formula; space group; system; theory; remark; result
AlSr2GeN; No. 11; O at the N position, under the most favorable growth conditions for the defect; ML-r2SCAN with HSE06 band edges; further charges may be stable; defect formation energy at the valence band maximum (q = +1) 0.07 eV
C2/m CuAl(10-1) on F-43m CdSe(110); -; -; ML-r2SCAN+rVV10; -; shortest interatomic distance across the interface 2.38 Å